Surrogate-model predictions

estimated r2SCAN+rVV10 run on Im-3m lithium(110) grown on I4/mcm Zr2Ni(110) finished: interfacial work of separation = 1.87 J/m²
estimated r2SCAN+rVV10 run on P-3m1 Co2AlSi2(11-20) grown on Fm-3m aluminum(111) finished: interfacial work of separation = 2.61 J/m²
estimated r2SCAN+rVV10 run on R-3m bismuth(0001) grown on P4/mmm CuAu(001) finished: interfacial work of separation = 1.43 J/m²
estimated r2SCAN+rVV10 run on Fm-3m actinium(100) grown on Fm-3m magnesium oxide (100) (remark: this method failed a lab check: work of separation) finished: interfacial work of separation = 0.45 J/m²
estimated r2SCAN+rVV10 run on P63/mmc magnesium(10-10) grown on Fm-3m tantalum carbide (100) finished: interfacial work of separation = 1.56 J/m²
estimated r2SCAN+rVV10 run on gallium(010) bonded to divanadium carbide (111) (ζ-Fe2N type) (remark: this method has passed no lab check, and failed one on pairs that react) finished: interfacial work of separation = 3.06 J/m²
estimated r2SCAN+rVV10 run on Pnma chrome carbide (001) grown on Pm-3m TbMg(110) finished: interfacial work of separation = 3.21 J/m²
estimated r2SCAN+rVV10 run on P4/mmm FePd(101) on P4/nmm LaCuOSe(100) (remark: this method failed a lab check: work of separation) finished: interfacial work of separation = 1.48 J/m²
estimated r2SCAN+rVV10 run on I41md niobium arsenide (103) grown on Fm-3m calcium(100) finished: interfacial work of separation = 1.91 J/m²
estimated r2SCAN+rVV10 run on R-3m antimony telluride (0001) grown on Fm-3m zirconia(111) finished: interfacial work of separation = 0.31 J/m²
estimated r2SCAN+rVV10 run on P6/mmm yttrium disilicide (11-20) grown on R-3m KTbS2(0001) (remark: this method failed a lab check: work of separation) finished: interfacial work of separation = 0.36 J/m²
estimated r2SCAN+rVV10 run on Cmcm NiB(010) on C2/m TiO(20-1) finished: interfacial work of separation = 3.25 J/m²
estimated r2SCAN+rVV10 run on Fm-3m Rb2PtCl6(110) on Fd-3m Ge(110) finished: interfacial work of separation = 0.6 J/m²
estimated r2SCAN+rVV10 run on P63/mcm Hf5Al3N(10-10) grown on Fm-3m cobalt(110) finished: interfacial work of separation = 4.15 J/m²
estimated r2SCAN+rVV10 run on Fm-3m thorium monophosphide (100) grown on P63mc indium nitride (10-10) (remark: this method failed a lab check: work of separation) finished: interfacial work of separation = 1.68 J/m²
estimated r2SCAN+rVV10 run on P-3m1 hafnium disulfide (0001) grown on P-3m1 SrMg2Sb2(0001) finished: interfacial work of separation = 0.48 J/m²
estimated r2SCAN+rVV10 run on Cmcm zirconium pentatelluride (010) grown on P-3m1 lanthanum oxysulfide (0001) (remark: this method failed a lab check: work of separation) finished: interfacial work of separation = 0.31 J/m²
estimated r2SCAN+rVV10 run on I4/mcm pentatungsten trisilicide (101) grown on P3121 germanium dioxide (10-10) (remark: this method failed a lab check: work of separation) finished: interfacial work of separation = 3.12 J/m²
estimated r2SCAN+rVV10 run on P63/mmc titanium monoselenide (10-10) grown on P-31c Ti6O(10-10) finished: interfacial work of separation = 2.69 J/m²
estimated r2SCAN+rVV10 run on C2/m barium bismuthate (10-1) grown on Fm-3m cesium hexafluorogermanate (110) finished: interfacial work of separation = 0.71 J/m²